Values estimated by a neural network (not calculations):

| formula | method | remark | electron barrier height [eV] |
|---|---|---|---|
| InSe (0001) (P63/mmc) covered by Bi (01-12) | ML-r²SCAN+rVV10 with HSE06 band edges | this method failed a lab check | -0.30 |
| MgTa2O6 (101) covered by β-W (100) | ML-r²SCAN+rVV10 with HSE06 band edges | this method failed a lab check | 0.65 |
| ScF3 (110) covered by TaAs2 (20-1), lattice match 2 | ML-r²SCAN+rVV10 with HSE06 band edges | this method failed a lab check | 2.41 |
| Na3OCl (100) covered by In (001) | ML-r²SCAN+rVV10 with HSE06 band edges | this method failed a lab check | 0.51 |
| Na2PtO2 (011) covered by PtAl (111) | ML-r²SCAN+rVV10 with HSE06 band edges | this method failed a lab check | 1.38 |
| monoclinic ZrO2 (11-1) covered by V3Ge (111) | ML-r²SCAN+rVV10 with HSE06 band edges | this method failed a lab check | 1.03 |
| InSbS3 (001) covered by Pt (110) | ML-r²SCAN+rVV10 with HSE06 band edges | this method failed a lab check | 0.70 |
| GdGaO3 (100) covered by MgCu2 (100) | ML-r²SCAN+rVV10 with HSE06 band edges | this method failed a lab check; 4f levels left out | 1.90 |
| Sb2Se3 (100) covered by Y2C (0001) | ML-r²SCAN+rVV10 with HSE06 band edges | this method failed a lab check | 0.37 |
| Fm-3m Au(100) on R-3m GeSb2Te4(0001) | ML-r²SCAN+rVV10 with HSE06 band edges | this method failed a lab check | 0.00 |
| I4/m Ti5Se4(100) on Ia-3 Dy2O3(110) | ML-r²SCAN+rVV10 with HSE06 band edges | this method failed a lab check; 4f levels left out | 1.49 |
| Fm-3m Co2MnAl(110) on I-42d CuPN2(101) | ML-r²SCAN+rVV10 with HSE06 band edges | this method failed a lab check | 1.98 |
| GeS (100) covered by Ti3AlN (111) | ML-r²SCAN+rVV10 with HSE06 band edges | this method failed a lab check | 0.61 |
| ScAlN2 (010) [wurtzite (10-10)] covered by Al (111) | ML-r²SCAN+rVV10 with HSE06 band edges | this method failed a lab check | 1.53 |
| I4/mcm TiSb2(101) on Ama2 Sr2SnS4(010) | ML-r²SCAN+rVV10 with HSE06 band edges | this method failed a lab check | 1.37 |
| CaMg2Bi2 (10-11) covered by ZrSi (010) | ML-r²SCAN+rVV10 with HSE06 band edges | this method failed a lab check | 0.82 |
| La2SiO5 (100) covered by Au (100) | ML-r²SCAN+rVV10 with HSE06 band edges | this method failed a lab check | 3.59 |
| rhombohedral Ga2O3 (01-12) covered by Co2Si (101) | ML-r²SCAN+rVV10 with HSE06 band edges | this method failed a lab check | 1.11 |
| K2Se3 (010) covered by TbHg (111) | ML-r²SCAN+rVV10 with HSE06 band edges | this method failed a lab check; 4f levels left out | 0.16 |
| CaPtF6 (01-12) covered by Pt (100) | ML-r²SCAN+rVV10 with HSE06 band edges | this method failed a lab check | 1.18 |
| La2SiO5 (010) covered by Ti2AlC (0001) | ML-r²SCAN+rVV10 with HSE06 band edges | this method failed a lab check | 1.52 |
| Im-3m Mo(100) on Fm-3m CaSe(100) | ML-r²SCAN+rVV10 with HSE06 band edges | this method failed a lab check | 0.36 |
| TiO2 (112) (I41/amd) covered by Ti6O (0001) | ML-r²SCAN+rVV10 with HSE06 band edges | this method failed a lab check | 0.14 |
| Ba3P4 (110) covered by Zr (0001) | ML-r²SCAN+rVV10 with HSE06 band edges | this method failed a lab check | 0.29 |